Values estimated by a neural network for real and hypothetical materials

Y4V2Pr [I4/mmm] | ML-DFT-r2SCAN | reflectance (633 nm): 52.3 %
V2SbCr [R-3m] | ML-DFT-r2SCAN | reflectance (633 nm): 54.7 %
Re2Sc2Y [P4/mbm] | ML-DFT-r2SCAN | reflectance (633 nm): 55.7 %
AgPd6Ba2B [R-3m] | ML-DFT-r2SCAN | reflectance (633 nm): 53.0 %
InAu4La2As3 [P-4m2] | ML-DFT-r2SCAN | reflectance (633 nm): 52.2 %
Sn2Au12Ga5 [Immm] | ML-DFT-r2SCAN | reflectance (633 nm): 78.2 %
RhRbSi2 [Cmcm] | ML-DFT-r2SCAN | reflectance (633 nm): 40.4 %
Au4Pd2YEu [Amm2] | ML-DFT-r2SCAN | reflectance (633 nm): 51.9 %